Surrogate-model predictions for materials that may not exist.

According to ML-r2SCAN+rVV10, monoclinic Y4SiS4 [#9] (remark: without LO-TO splitting) has a top zone-centre optical mode of 356 1/cm.